Crystal  Space group  System  Functional  Remark  Result
VP4 on top of 6H-SiC(0001)  -  -  ML-r²SCAN  -  interface energy 1.70 J/m²
Co6MgLa13Ge2  Pbcm  -  ML-r²SCAN  -  estimated band gap 0.00 eV
cubic ZnSe(110) on top of orthorhombic Sr2Nb2O7(010)  -  -  ML-r2SCAN+rVV10 with HSE06 band edges  -  valence offset (film less substrate) 2.86 eV
GeAsSe  Pnna  Cl-for-Se substitution  ML-r2SCAN+rVV10 with HSE06 band edges  further charges may be stable  transition level above valence band (+1/0) 1.52 eV
InYNa2Se4  P2/c  -  ML-r2SCAN+rVV10  without LO-TO splitting  top optical phonon 221 cm⁻¹
K(HF)(H2PO4)  P21/c  F migration by the interstitial mechanism, charge: -1, path: the easiest  ML-r2SCAN on a learned potential's paths  -  migration barrier 0.28 eV
crystalline TaWN2 on amorphous HfO2 with 7 O/nm² between them  -  -  ML-r²SCAN  a learned potential made the glass; this method failed a lab check  effective work function 5.06 eV
P63/mmc Ti3AlC2(0001) on F-43m InP(111)A, fit 2  -  -  ML-r2SCAN+rVV10  this method failed a lab check  work of separation 3.35 J/m²
HgFe2Cd2ZnS7  Cmcm  -  ML-PBEsol+U  -  electronic permittivity 8.1
GaSb/Al0.25Ga0.75As0.375Sb0.625 heterostructure on a (001) GaSb substrate  -  -  ML-HSE06 + spin-orbit coupling  this method failed a lab check  hole barrier from the first layer into the second 0.17 eV
Ga15SbTe8Se32  I-4  F-for-Se substitution, in the growth regime where the defect forms most readily  ML-r2SCAN with HSE06 band edges  further charges may be stable  formation energy with Fermi level in mid gap 1.11 eV
SrSnO3/SrSn0.5Ti0.5O3 heterostructure on a (001) PrScO3 substrate  -  -  an ML model of a dielectric-dependent hybrid + spin-orbit coupling  this method failed a lab check  electron barrier from the first layer into the second 1.10 eV
rhombohedral CaGa2As2(11-20) covered by delafossite PtCoO2(11-20)  -  -  ML-r2SCAN+rVV10 with HSE06 band edges  this method failed a lab check  electron barrier 0.88 eV
CdCs4F6  R-3c  -  ML-r²SCAN  without LO-TO splitting  top optical phonon 343 cm⁻¹
a-In2O3-SrO (39.9 mol% In2O3, balance SrO)  -  -  ML-r2SCAN+rVV10  a learned potential made the glass  formation energy -2.25 eV/atom
tetragonal Ba2ZrO4(001) on top of hexagonal Li3P(0001)  -  -  ML-r2SCAN+rVV10 with HSE06 band edges  -  valence offset (film less substrate) -2.35 eV
Y2Mg4Be3Te6O3  Fd-3m  (111) surface, from the bulk band edges  ML-HSE  -  ionization potential 4.24 eV
Bi4Ru7S4  C2/m  -  ML-r²SCAN  -  plasma frequency 2.01 eV
VCaAgO4  P21/m  -  ML-r²SCAN  -  estimated band gap 2.86 eV
amorphous In64Mg36 oxide  -  -  ML-r2SCAN+rVV10  a learned potential made the glass  Young's modulus 115 GPa
LaZrNbIr2  I-4m2  (001) surface  ML-r²SCAN  -  work function 2.90 eV
GaAsSb (Sb fraction 0.125)/Al0.75Ga0.25As0.875P0.125 heterostructure on a (001) GaAs substrate  -  -  ML-HSE06 + spin-orbit coupling  this method failed a lab check  hole barrier from the first layer into the second 0.71 eV
Be5Te3Se2  I-4m2  Sb-for-Te substitution  ML-r2SCAN with HSE06 band edges  further charges may be stable  transition level above valence band (0/-1) 0.77 eV
C16H14IN3O2  P1  -  ML-r2SCAN, quasi-harmonic to first order  -  mean linear thermal expansion at 300 K by r2SCAN 21.4 10⁻⁶/K